However they are worded, all statements below give machine-learned estimates of the named method's results, not calculations or measurements. Some random noise has been added.

The ML-estimated HSE prediction for the binding energy Eb for neutral pair from neutral constituents (isolated defects minus complex) of the zinc-sodium pair (Zn_i–Na_i) in cubic Sc2O3 (Ia-3) is 0.2 eV.
The predicted binding energy of the complex (neutral pair from neutral constituents, energy released on pairing) for Bi on Ge's site next to N on Ge's site in diamond-cubic Ge (Fd-3m), using ML-estimated HSE, is about 1.38 eV.
Applied to the Nb interstitial in the interfacial region of niobium-germanium (A15)/silicon(001) (remark: an idealized interface), ML-estimated r²SCAN gives the segregation energy (minimum dopant energy over interface sites minus its energy within the semiconductor) as -2.4 eV.
The trapping energy (energy released when the neutral cluster binds one more neutral interstitial) that ML-estimated HSE assigns to an extra Zn atom between lattice sites trapped by the vacancy-centred Al2V cluster in α-Ge is 3.1 eV.
When vanadium nitride (001) coated with CuPd(110), with Al impurities at 6.6e14 cm⁻² at the boundary (remark: this method has passed no lab check, and failed one on pairs that react) is treated with ML-estimated r2SCAN+rVV10, the work of separation (relaxed, with the impurity staying on whichever surface gives the lower energy) is 2.26 J/m^2.
What does ML-estimated r²SCAN give for the interfacial segregation energy (energy at the preferred interface site, taking the semiconductor interior as zero) of the Bi-on-Si substitution at the plane of contact between niobium digermanide and silicon(001) (remark: an idealized interface)? about -0.87 eV.
According to ML-estimated r²SCAN, the work of separation for an interface holding 9.2 F atoms per square nanometre between tantalum(110) and pentatitanium trisilicide (10-10) (remark: not checked against measurements) equals 0.96 J/m^2.
With exchange and correlation described by ML-estimated HSE, the E_b for neutral defects (> 0 is attractive) for the Li-Al pair (Li_{Sn}–Al_{i}) in rutile tin(IV) oxide is 6.98 eV.
Density functional theory with ML-estimated r2SCAN+rVV10 puts the relaxed work of separation (impurity left on the energetically preferred surface) for a film of niobium(110) on YLF(101) with 1.00 ML of Cl at the interface (remark: this method failed a lab check: a work of adhesion's change between two substrates) at about 0.17 J/m^2.
Result for the $\mathrm{Br_{Te}}$-$\mathrm{Sr_{Cd}}$ associate in cadmium telluride, ML-estimated HSE level, complex binding energy for neutral defects (isolated defects minus complex): 1.2 eV.
For the relaxed work of separation (impurity left on the energetically preferred surface) of iridium(111) on tantalum hemicarbide (0001) with 8.6e14 atoms/cm² of C where the two meet (remark: not checked against measurements), ML-estimated r²SCAN yields 4.94 J/m^2.
System: Al substituting for Si at the junction of PtSn and silicon(111) (remark: an idealized interface); functional: ML-estimated r²SCAN; segregation energy (best interface site versus semiconductor bulk, negative values favour pile-up): -2.1 eV.
In the ML-estimated HSE description of Se substituting for N paired with a vanadium interstitial defect in h-BN (P6₃/mmc, no. 194), the pairing energy (neutral defects, > 0 is attractive) is 0.83 eV.
Modelling the ZrIr3 (relaxed from COD 1523584)/SiGe(001) interface with the B-on-Si substitution (remark: an idealized interface) with ML-estimated r²SCAN, one finds that the segregation energy per atom (most stable interface position minus a position inside the semiconductor) is -1.1 eV.
For the $\mathrm{Zn_{Ge}}$–$\mathrm{Sc_{Ge}}$ pair in zinc-blende GeSi (an ordered alloy), the complex binding energy (> 0 is attractive) for neutral defects at the ML-estimated HSE level of theory is about 0.8 eV.
The ML-estimated r²SCAN best-site segregation energy (interface minus semiconductor interior) for antimony on germanium(110) with substitutional Mg at the interface (remark: an idealized interface) is -1.5 eV.
In this work, the complex binding energy (neutral pair from neutral constituents, positive means attraction) for O on Ge's site next to Zr on Ge's site in zinc-blende SiGe (F-43m, an ordered alloy) at the ML-estimated HSE level is about 1.47 eV.
The ML-estimated r²SCAN value of the interfacial work of separation (both surfaces relaxed, impurity retained by the one that binds it more strongly) for C-terminated tungsten carbide (0001) covered first with 4.0e14 S atoms per square centimetre and then with tin(100) (remark: not checked against measurements) is 1.4 J/m^2.
